Estimates for ideal, clean interfaces

NiTe₂(0001) on a MoP(101̄1) substrate was studied in ML-r2SCAN+rVV10, where its work of separation equals 1.7 J/m².
TbAs(100) on a Ba₂ZnO₃(001) substrate was studied in ML-r2SCAN+rVV10 (remark: this method failed a lab check: work of separation), where its work of separation equals 1 J/m².
ScVO₄(101) on a MgV₂O₆(001) substrate was studied in ML-r2SCAN+rVV10, where its work of separation equals 1 J/m².
Within ML-r2SCAN+rVV10, the MgB-terminated aluminium diboride-structured MgB₂(101̄4)/AgMg(110) interface (remark: this method has passed no lab check, and failed one on pairs that react) is found to have a work of separation of 1.9 J/m².
AgMg(110) on Nb2O5(100) (B-type pentoxide structure) was studied in ML-r2SCAN+rVV10 (remark: this method failed a lab check: a work of adhesion's change between two substrates), where its work of separation equals 1.3 J/m².
Within ML-r2SCAN+rVV10, P-3m1 NiTe2(0001) on P63mc ZnO(10-10) (remark: this method failed a lab check: work of separation) is found to have a work of separation of 0.6 J/m².
Within ML-r2SCAN+rVV10, Pm-3n V3Ge(110) on Pm-3m YMg(111) is found to have a work of separation of 3 J/m².
cubic C(110) on a SrMoO₄(112) substrate was studied in ML-r2SCAN+rVV10, where its work of separation equals 0.9 J/m².